# Approximate values from a learned model for possibly hypothetical materials (not calculations)

formula	theory	remark	dielectric constant κ (static)
melt-quenched amorphous Si-Ge-O (cation ratio Si:Ge = 82:18)	ML-DFT (r2SCAN)	a learned potential made the glass	4.07
melt-quenched amorphous hafnium magnesium lutetium oxide (Mg/(Hf+Mg+Lu) = 0.27, Lu/(Hf+Mg+Lu) = 0.18)	ML-DFT (r2SCAN)	a learned potential made the glass	16.6